Machine-learning estimates for materials that may not exist (not first-principles results).

Within ML-r2SCAN meta-GGA, Cd in Ir at 550 K is found to have a ΔG_seg at grain boundaries of -0.82 eV.
Within ML-r2SCAN meta-GGA, a solid solution of carbon in molybdenum at a temperature of 400 K is found to have a ΔG_seg at grain boundaries of -2.27 eV.
Within ML-r2SCAN meta-GGA, a solid solution of nitrogen in copper at a temperature of 700 K is found to have a ΔG_seg at grain boundaries of -0.59 eV.
Within ML-r2SCAN meta-GGA, a solid solution of strontium in nickel at a temperature of 550 K is found to have a ΔG_seg at grain boundaries of -2.20 eV.
Within ML-r2SCAN meta-GGA, Li solute in hcp Co at 800 K is found to have a ΔG_seg at grain boundaries of -0.19 eV.
Fe in Mo at 900 K was studied in ML-r2SCAN meta-GGA, where its ΔG_seg at grain boundaries equals -0.60 eV.
Within ML-r2SCAN meta-GGA, Zn in Au at 550 K is found to have a ΔG_seg at grain boundaries of -0.18 eV.
a solid solution of niobium in aluminum at a temperature of 650 K was studied in ML-r2SCAN meta-GGA, where its ΔG_seg at grain boundaries equals -0.37 eV.